Predictions of a model fitted to DFT for materials that may not exist.

La3Zn2Sn [Cmmm] by ML-DFT-r2SCAN → interband contribution to ε2 at 1.25 eV 34.8